TlAgTe (Pnma), substitutional strontium impurity at the silver site / ML-HSE (remark: further charges may be stable) / (0/+) thermodynamic transition level above the valence band edge: 1.09 eV
NpTaO4 (P2/c) / ML-r²SCAN / K_0: 154 GPa
SrNd2ZnO5 (P4/mbm) / ML-HSE (remark: 4f levels left out) / estimated E_gap: 4.41 eV
NH4SbO2 (P2_1/c) / ML-r²SCAN and r²SCAN+rVV10 / static k value: 9.2
Lu2Mg3Sc2Se8 (C2/m) / ML-r²SCAN, from the Fermi surface / average unscreened plasma frequency: 3.05 eV
PtTe2 monolayer/Au(110) interface / ML-r²SCAN+rVV10 / unrelaxed interfacial cleavage energy: 1.11 J m-2
Ca3B2 (Amm2) / ML-r²SCAN+rVV10 / estimated E_gap: 0.00 eV
Bi(0001) on top of polar orthorhombic hafnia-type ZrO2(210) / ML-r²SCAN+rVV10 (remark: this method failed a lab check) / work of separation: 0.48 J m-2
a-Sn18In10.4Pb10O61.6 / ML-r²SCAN+rVV10 (remark: a learned potential made the glass) / mass per unit volume: 7.04 g cm⁻³
Si0.53125Ge0.46875/Si0.5Ge0.5 on Ge(001) / ML-HSE06 + spin-orbit coupling (remark: this method failed a lab check) / hole barrier from Si0.53125Ge0.46875 into Si0.5Ge0.5: -0.01 eV
Cu(001) on top of β-gallia-type Ga2O3(010) / ML-r²SCAN+rVV10 with HSE06 band edges / electron barrier height: 1.26 eV
CsRb2YAl2V8Si14O46 (P1) / ML-r²SCAN+U+rVV10 / K_0: 52 GPa